Wherever a method is named below, the value is a machine-learned estimate of what it would give, not a calculation or measurement. Some random noise has been added.

With estimated HSE06, the defect-pair binding energy (all species neutral, positive for attraction) for a single Fe atom replacing W and interstitial Hf on neighbouring sites in WS2 (P63/mmc) is 1.9 eV.
Note that the estimated HSE06 neutral-pair binding energy (positive when the pair is more stable than its separate neutral parts) for the first-neighbour pair formed by the P_O substitutional defect and the Si_Ge substitutional defect in quartz-type GeO2 is about -1.1 eV.
The entry for a pair of adjacent defects in GaP comprising the Cl-on-P substitution and a single C atom replacing P (remark: all defects neutral) records the estimated HSE06 binding energy as 2.5 eV.
Here the defect-defect binding energy for an interstitial Ni atom paired with interstitial N at nearest-neighbour distance in rhombohedral LaAlO3 (remark: all defects neutral) is given by estimated HSE06 as 4.8 eV.
In the estimated HSE06 description of an extra W atom between lattice sites and one Cr atom in place of a host Si atom on neighbouring sites in zircon, ZrSiO4, the pair stabilization energy (energy saved by combining two neutral defects into a neutral complex) is 5.1 eV.
Entry for Au at a site normally held by Sn in the first coordination shell of an empty O lattice site in rutile SnO2: estimated HSE06 binding energy (cost of moving the two defects far apart, all species neutral) = 2.93 eV.
